Surrogate-model predictions

Formula & Symmetry & System & Functional & Remark & Result \\
\hline
InP & - & F–Mn complex (F$_{P}$–Mn$_{In}$) & ML-HSE & shallow levels aren't counted & acceptor ionization energy (1−/0) 1.33 eV \\
HfO2 & P21/c & Co migration by the interstitial mechanism, monoclinic, charge +1 & ML-r²SCAN & - & migration barrier 2.96 eV \\
α-quartz SiO2 & P3221 & interstitial C next to interstitial Cu & surrogate HSE & - & binding energy (positive = bound) for (C$_{i}$-Cu$_{i}$)$^{1-}$ formed from C$_{i}^{2-}$ + Cu$_{i}^{1+}$ 4.06 eV \\
3C-SiC & F$\bar{4}$3m & As–Mg complex (As$_{C}$–Mg$_{C}$) & ML-predicted HSE & - & binding energy (positive = bound) for neutral pair from neutral constituents 1.54 eV \\
wurtzite BeO & P63mc & N on O's site next to Si on Be's site & ML-HSE & - & binding energy (positive = bound) for (N$_{O}$-Si$_{Be}$)$^{1-}$ formed from N$_{O}^{1-}$ + Si$_{Be}^{0}$ 0.94 eV \\
corundum (Al$_{2}$O$_{3}$) & - & Sb–vacancy complex (Sb$_{Al}$–Va$_{Al}$) & surrogate HSE & - & binding energy (positive = bound) for (Sb$_{Al}$-Va$_{Al}$)$^{0}$ formed from Sb$_{Al}^{2+}$ + Va$_{Al}^{2-}$ 2.46 eV \\
Si & - & Co–Cu complex (Co$_{i}$–Cu$_{i}$) & estimated HSE & shallow levels aren't counted & (0/1+) CTL above the VBM 0.74 eV \\
monoclinic ZrO$_{2}$ & - & vacancy–Mn complex (Va$_{Zr}$–Mn$_{i}$) & ML-HSE & - & binding energy (positive = bound) for (Va$_{Zr}$-Mn$_{i}$)$^{1-}$ formed from Va$_{Zr}^{4-}$ + Mn$_{i}^{3+}$ 5.2 eV \\
GaAs & F-43m & Fe migration by the vacancy mechanism, zinc-blende, on Ga's site, paired with a vacancy of Ga, charge -3 & surrogate HSE & - & migration barrier 2.01 eV \\
HfZrO4 & Pc & Sc on Hf's site next to interstitial Co, an ordered alloy & ML-HSE & - & binding energy (positive = bound) for Fermi level at the host's own trapped hole's level 0.66 eV \\
ZnO & - & Na–Se complex (Na$_{Zn}$–Se$_{O}$) & ML-estimated HSE & - & binding energy (positive = bound) for (Na$_{Zn}$-Se$_{O}$)$^{1-}$ formed from Na$_{Zn}^{1-}$ + Se$_{O}^{0}$ -0.11 eV \\
wurtzite GaN & P63mc & Re on Ga's site next to W on Ga's site & ML-HSE & - & binding energy (positive = bound) for p-type limit, E$_{F}$ = E$_{v}$ -3.21 eV \\
β-Ga$_{2}$O$_{3}$ & - & Ca–vacancy complex (Ca$_{Ga}$–Va$_{O}$) & ML-predicted HSE & - & binding energy (positive = bound) for (Ca$_{Ga}$-Va$_{O}$)$^{1-}$ formed from Ca$_{Ga}^{1-}$ + Va$_{O}^{0}$ 0.31 eV \\
MgO & - & Al–Zn complex (Al$_{Mg}$–Zn$_{Mg}$) & ML-estimated HSE & - & binding energy (positive = bound) for (Al$_{Mg}$-Zn$_{Mg}$)$^{2+}$ formed from Al$_{Mg}^{1+}$ + Zn$_{Mg}^{1+}$ -0.28 eV \\
anatase TiO$_{2}$ & I4$_{1}$/amd & Al–Co complex (Al$_{Ti}$–Co$_{i}$) & estimated HSE & - & binding energy (positive = bound) for (Al$_{Ti}$-Co$_{i}$)$^{3+}$ formed from Al$_{Ti}^{0}$ + Co$_{i}^{3+}$ 0.5 eV \\
bixbyite Y$_{2}$O$_{3}$ & - & pair made of C on the O site and a vanadium interstitial & estimated HSE & shallow levels aren't counted & (1+/2+) CTL above the VBM 2.54 eV \\
In2O3 & Ia-3 & H migration by the interstitial mechanism, bixbyite, charge +1 & ML-predicted HSE & - & migration barrier 0.96 eV \\
AlN & - & Ca–N complex (Ca$_{Al}$–N$_{i}$) & estimated HSE & shallow levels aren't counted & (1+/2+) CTL below the CBM 4.55 eV \\